Machine-learning estimates, not calculations

| crystal | case | method | binding energy when E_F lies at the conduction band's bottom [eV] |
|---|---|---|---|
| polar orthorhombic HfO2 | nearest-neighbor pair of yttrium in place of one hafnium atom and phosphorus at an oxygen site | ML-predicted HSE06 | -0.26 |